Values estimated by a neural network for materials that may not exist (not first-principles results)

ML-r2SCAN+rVV10 run on K2HfTe3 (C2/m) finished: Young's modulus = 40.2 GPa
ML-r²SCAN run on EuSnTl2 (P-31c) finished: Young's modulus = 41.2 GPa
ML-r²SCAN run on hexagonal Ca₂MgSc₃Ga₉ (P-62m) finished: Young's modulus = 100 GPa
ML-r2SCAN+rVV10 run on triclinic C₂H₃N₃OS (P-1) finished: Young's modulus = 20.8 GPa